Estimated by a model fitted to DFT

Q: What does ML-estimated HSE06 give for a lithium–scandium defect pair (Li_Ga–Sc_Ga) in CuAu-I ordered In0.5Ga0.5As in No. 115 (ordered alloy phase) (remark: shallow levels aren't counted)?
A: The transition level above valence band (-1/-2) is 0.24 eV.

Task: estimate the estimated HSE06 result for an aluminum–silicon defect pair (Al_W–Si_W) in 2H-WSe2 (remark: shallow levels aren't counted).
Answer: transition level above valence band (-1/-2) 0.6 eV

Task: estimate the estimated HSE06 result for a beryllium–scandium defect pair (Be_Sr–Sc_Sr) in antiferrodistortive SrTiO3 (remark: shallow levels aren't counted).
Answer: transition level above valence band (+1/-1) 3.39 eV

Task: estimate the ML-predicted HSE06 result for a germanium–cobalt defect pair (Ge_La–Co_i) in hexagonal La2O3 in No. 164 (remark: shallow levels aren't counted).
Answer: transition level above valence band (-3/-4) 4.97 eV

Task: estimate the surrogate HSE06 result for a gallium–vacancy defect pair (Ga_W–v_S) in tungstenite (WS2) in No. 194 (remark: shallow levels aren't counted).
Answer: transition level above valence band (-2/-3) 1.2 eV

Task: estimate the ML-HSE06 result for a manganese–manganese defect pair (Mn_i–Mn_i) in Si (remark: shallow levels aren't counted).
Answer: transition level above valence band (+2/+1) 0.69 eV

Q: What does ML-HSE06 give for a lithium–nitrogen defect pair (Li_Zn–N_i) in zinc telluride ZnTe (remark: shallow levels aren't counted)?
A: The transition level above valence band (0/-1) is 0.6 eV.

Q: What does ML-estimated HSE06 give for a lanthanum–potassium defect pair (La_Hf–K_i) in ordered Hf0.5Zr0.5O2 in No. 7 (ordered alloy phase) (remark: shallow levels aren't counted)?
A: The transition level above valence band (0/-2) is 5.35 eV.

Task: estimate the estimated HSE06 result for a tungsten–zinc defect pair (W_Al–Zn_Al) in aluminum nitride AlN (remark: shallow levels aren't counted).
Answer: transition level above valence band (+2/+1) 2.09 eV

Task: estimate the surrogate HSE06 result for a gallium–vacancy defect pair (Ga_Zr–v_Zr) in m-ZrO2 (remark: shallow levels aren't counted).
Answer: transition level above valence band (0/-1) 1.14 eV

Q: What does estimated HSE06 give for C on N's site next to interstitial Cl in wurtzite GaN in P63mc (remark: shallow levels aren't counted)?
A: The transition level above valence band (+1/0) is 0.52 eV.

Q: What does ML-estimated HSE06 give for a phosphorus–phosphorus defect pair (P_Ca–P_F) in calcium fluoride CaF2 in No. 225 (remark: shallow levels aren't counted)?
A: The transition level above valence band (+1/0) is 4.92 eV.

Q: What does surrogate HSE06 give for an indium–vacancy defect pair (In_Ge–v_O) in rutile GeO2 in No. 136 (remark: shallow levels aren't counted)?
A: The transition level above valence band (+1/-1) is 2.82 eV.

Task: estimate the estimated HSE06 result for interstitial Ni next to interstitial vanadium (V, which isn't a vacancy) in α-Al2O3 in R-3c (remark: shallow levels aren't counted).
Answer: transition level above valence band (0/-1) 7.09 eV

Q: What does surrogate HSE06 give for a lutetium–tantalum defect pair (Lu_Hf–Ta_Hf) in ferroelectric orthorhombic HfO2 (remark: shallow levels aren't counted)?
A: The transition level above valence band (-5/-6) is 5.83 eV.

Q: What does ML-estimated HSE06 give for a silicon–potassium defect pair (Si_C–K_i) in 4H-SiC in No. 186 (remark: shallow levels aren't counted)?
A: The transition level above valence band (+2/+1) is 0.01 eV.

Q: What does surrogate HSE06 give for a lithium–nitrogen defect pair (Li_i–N_i) in alpha-quartz SiO2 in No. 154 (remark: shallow levels aren't counted)?
A: The transition level above valence band (0/-2) is 7.67 eV.

Q: What does estimated HSE06 give for beryllium at the cerium position neighboring manganese at the cerium position in fluorite CeO2 (remark: shallow levels aren't counted)?
A: The transition level above valence band (-3/-4) is 2.76 eV.

Task: estimate the estimated HSE06 result for interstitial Be next to interstitial Na in zinc-blende AlAs in F-43m (remark: shallow levels aren't counted).
Answer: transition level above valence band (+3/+1) 0.66 eV

Q: What does ML-estimated HSE06 give for a bismuth–copper defect pair (Bi_C–Cu_i) in cubic diamond (C) (remark: shallow levels aren't counted)?
A: The transition level above valence band (+1/0) is 2.11 eV.

Task: estimate the surrogate HSE06 result for a calcium–sodium defect pair (Ca_Al–Na_Al) in rhombohedral LaAlO3 (remark: shallow levels aren't counted).
Answer: transition level above valence band (0/-1) 0.79 eV

Q: What does ML-estimated HSE06 give for La on Mg's site next to interstitial F in MgO in Fm-3m (remark: shallow levels aren't counted)?
A: The transition level above valence band (+2/+1) is 0.19 eV.

Q: What does ML-HSE06 give for Mg on Y's site next to Si on O's site in cubic Y2O3 in Ia-3 (remark: shallow levels aren't counted)?
A: The transition level above valence band (+1/-1) is 3.45 eV.

Task: estimate the estimated HSE06 result for a magnesium–niobium defect pair (Mg_Zn–Nb_Zn) in zinc oxide ZnO (remark: shallow levels aren't counted).
Answer: transition level above valence band (+3/+2) 1.51 eV

Task: estimate the surrogate HSE06 result for interstitial Co next to interstitial Li in alpha-SnO in P4/nmm (remark: shallow levels aren't counted).
Answer: transition level above valence band (+3/+2) 0.11 eV

Task: estimate the surrogate HSE06 result for an indium–beryllium defect pair (In_Ga–Be_i) in monoclinic Ga2O3 (remark: shallow levels aren't counted).
Answer: transition level above valence band (+2/0) 3.99 eV

Task: estimate the ML-estimated HSE06 result for a fluorine–carbon defect pair (F_Si–C_i) in zinc-blende Si0.5Ge0.5 in No. 216 (ordered alloy phase) (remark: shallow levels aren't counted).
Answer: transition level above valence band (+1/0) 0.64 eV

Task: estimate the ML-predicted HSE06 result for Ca on In's site next to Nb on In's site in bixbyite In2O3 in Ia-3 (remark: shallow levels aren't counted).
Answer: transition level above valence band (+2/+1) 0.04 eV

Q: What does ML-predicted HSE06 give for an indium–nickel defect pair (In_Ga–Ni_i) in gallium arsenide GaAs (remark: shallow levels aren't counted)?
A: The transition level above valence band (+2/+1) is 0.01 eV.

Task: estimate the surrogate HSE06 result for a hafnium–vacancy defect pair (Hf_Ga–v_In) in indium gallium zinc oxide InGaZnO4 in No. 10 (ordered alloy phase) (remark: shallow levels aren't counted).
Answer: transition level above valence band (-1/-2) 1.24 eV

Task: estimate the ML-predicted HSE06 result for C on B's site next to F on N's site in h-BN in P63/mmc (remark: shallow levels aren't counted).
Answer: transition level above valence band (0/-1) 3.77 eV

Q: What does ML-HSE06 give for a fluorine–indium defect pair (F_P–In_Ga) in gallium phosphide GaP (remark: shallow levels aren't counted)?
A: The transition level above valence band (+2/+1) is 0.82 eV.